* PTO (space group No. 167): ML-HSE06 hybrid DFT electronic contribution to the dielectric constant 6.92
* (OF3)(PF6) (space group No. 146): ML-r2SCAN meta-GGA r2SCAN high-frequency relative permittivity 1.96
* C20H8S2 (space group No. 72): ML-r2SCAN meta-GGA r2SCAN high-frequency relative permittivity 3.99
* Na2PdF4 (space group No. 14): ML-HSE06 hybrid DFT electronic contribution to the dielectric constant 2.23